silicon-arsenic-selenium-sulfur glass (48 at.% Si, 15 at.% As, 4 at.% Se and 33 at.% S) was studied in ML-DFT-HSE06 (remark: a learned potential made the glass), where its predicted bandgap without tail states equals 2.4 eV.
a Ba$_{4}$SbSe$_{4}$Y(110) slab (space group I4/m) was studied in ML-r2SCAN+rVV10, where its γ$_{surf}$ equals 0.5 J/m².
the β-Al$_{1.25}$In$_{0.5}$Ga$_{0.25}$O$_{3}$/β-(Al$_{x}$Ga$_{1-x}$)$_{2}$O$_{3}$ (x = 0.375) heterojunction on β-In$_{0.25}$Ga$_{1.75}$O$_{3}$(010) was studied in an ML model of a dielectric-dependent hybrid + spin-orbit coupling (remark: this method failed a lab check), where its valence band step from β-Al$_{0.75}$Ga$_{1.25}$O$_{3}$ to β-Al$_{1.25}$In$_{0.5}$Ga$_{0.25}$O$_{3}$ equals -0.2 eV.
Within ML-HSE06 + spin-orbit coupling, the Al$_{x}$Ga$_{1-x}$As (x = 0.1875)/Si$_{0.0625}$Ge$_{0.84375}$Sn$_{0.09375}$ heterojunction on Si$_{0.25}$Ge$_{0.75}$(001) (remark: this method failed a lab check) is found to have a conduction band step from Al$_{0.1875}$Ga$_{0.8125}$As to Si$_{0.0625}$Ge$_{0.84375}$Sn$_{0.09375}$ of -0.1 eV.
the Ge(111)–TaN interface was studied in ML-DFT-r2SCAN, where its energy per unit interface area equals -0.2 J/m².
a Fm$\bar{3}$m Th(100)/Fddd TiGe$_{2}$(010) stack was studied in ML-r2SCAN+rVV10 (remark: this method failed a lab check), where its work of separation equals 2.8 J/m².
CrO$_{24}$P$_{6}$W$_{3}$ (space group P1) was studied in ML-r2SCAN+U and HSE06, where its electronic dielectric constant equals 3.4.
Sn6CO2N3 (space group R3m) was studied in ML-DFT-r2SCAN, where its B$_{0}$ equals 61 GPa.
GaLi$_{3}$Pd$_{4}$ (space group I4/mmm) was studied in ML-r2SCAN+rVV10, where its formation energy from the elements equals -0.6 eV/atom.
BaGa4O7 (space group Pmn21) was studied in ML-r2SCAN+rVV10, where its average electron effective mass equals 0.4 m_e.
AlGe$_{2}$IrZr (space group P$\bar{3}$m1) was studied in ML-DFT-r2SCAN, where its shear modulus equals 53 GPa.
Within an ML model of the study of adsorption in HSE06+D4 (starting from r2SCAN's structures), the (11-23) surface of Ta5Nb10Ge7 (space group R3m) is found to have an energy of adsorption of hydrogen from D4-corrected HSE06 of -1.4 eV.
Within ML-r2SCAN+rVV10, CaCd$_{11}$Se$_{16}$Zn$_{4}$ (space group I$\bar{4}$2m) is found to have a hole effective mass of 0.9 m_e.
RbCaBiBr6 (space group P312) was studied in ML-r2SCAN+rVV10, where its average electron effective mass equals 1.4 m_e.
Within ML-DFT-r2SCAN, a MgZn$_{4}$(121) slab (space group I4/m) is found to have a work function Φ of 4.2 eV.
a Cr$_{3}$Ge$_{7}$(151) slab (space group Cmmm) was studied in ML-DFT-r2SCAN, where its γ$_{surf}$ equals 0.9 J/m².